PdGaRu2 (Pmm2); ML-DFT (r2SCAN); absorption cross section per unit volume of a small sphere in water from 400 to 700 nm 9 μm²/μm³
Ba$_2$LaSb$_{12}$Ir (P4/mmm, tetragonal); ML-DFT (r2SCAN); α$_s$ (opaque sample) 37 %
YSi2 (P6/mmm); ML-DFT (r2SCAN); interband contribution to ε$_2$ at 1.25 eV 37
La$_2$S$_2$Se (P$\bar{3}$m1, trigonal); ML-DFT (r2SCAN); energy separation to the next conduction band 1.1 eV
glassy Si$_{0.62}$N$_{0.32}$O$_{0.06}$ (density 2.589 g/cm³); ML-r²SCAN+rVV10 (remark: a learned potential made the glass; the potential biases the coordination); average coordination number 4
Rb2PoTe4 (C2/m); ML-r²SCAN+rVV10; energy separation ΔE to the next valence band 0.48 eV
Dy-Rh-Au compound Dy$_2$RhAu (P4/mmm, tetragonal); ML-DFT (r2SCAN); DOS(E$_F$) 0.59 per eV per atom
SrGe$_3$Se$_4$ (Pm, monoclinic); ML-r²SCAN+rVV10 and r²SCAN; largest shear piezoelectric strain coefficient 27 pC/N
Sr$_3$Cr$_{15}$Pd$_3$Se$_{28}$ (strontium chromium palladium selenide) (P3m1, trigonal); ML-DFT (r2SCAN); vibrational free energy F$_{vib}$ at T = 298 K -28 meV/atom
TaWSe$_4$ (tantalum tungsten selenide) (P2/m, monoclinic); ML-DFT (r2SCAN); interband contribution to ε$_2$ at 5 eV 11
Be-Sc-Ga compound BeSc$_2$Ga$_4$ (C2/c, monoclinic); ML-DFT (r2SCAN); 550 nm reflectance 53 %
Ni-Pt compound Ni$_8$Pt (I4/mmm, tetragonal); ML-DFT (r2SCAN); unscreened plasma energy of the conduction electrons 6.6 eV
La-Y-Pd compound LaYPd$_6$ (P$\bar{6}$m2, hexagonal); ML-DFT (r2SCAN); dip reflectivity R$_{dip}$ 42 %
TlAgCa2Cl6 (R3); ML-DFT (r2SCAN); non-SOC r2SCAN band gap 4.1 eV
Sr$_2$HfTiAs$_4$ (strontium hafnium titanium arsenide) (P2/m, monoclinic); ML-DFT (r2SCAN); 550 nm reflectance 35 %
NaZnP$_2$O$_6$ (Fdd2, orthorhombic); ML-hybrid DFT (HSE06); estimated lowest direct bandgap 5.4 eV